Q: What does ML-DFT-HSE06 give for SnSi3S8 (Cmc21)?
A: The predicted VBM–CBM gap is 2.55 eV.

Q: What does ML-DFT-HSE06 give for Zr$_2$HoY$_3$Se$_2$O$_9$ (Pc, monoclinic) (remark: 4f levels left out)?
A: The predicted VBM–CBM gap is 2.06 eV.

Q: What does ML-DFT-HSE06 give for RDP (P2$_1$/m, monoclinic)?
A: The predicted VBM–CBM gap is 7.15 eV.

Q: What does ML-DFT-HSE06 give for GaSiSe$_3$ (P$\bar{3}$1m, trigonal)?
A: The predicted VBM–CBM gap is 1.46 eV.

Task: estimate the ML-DFT-HSE06 result for BaTh2Te5 (P21/c).
Answer: predicted VBM–CBM gap 1.24 eV

Q: What does an ML model of an optimally tuned hybrid with spin-orbit coupling give for ScBe$_2$AsN$_4$ (Pc, monoclinic)?
A: The predicted VBM–CBM gap is 5.02 eV.

Q: What does ML-DFT-HSE06 give for MgCo4O8 (C2/m)?
A: The predicted VBM–CBM gap is 2.49 eV.

Q: What does ML-DFT-HSE06 give for IrCa$_6$O$_8$ (Fm$\bar{3}$m, cubic)?
A: The predicted VBM–CBM gap is 1.52 eV.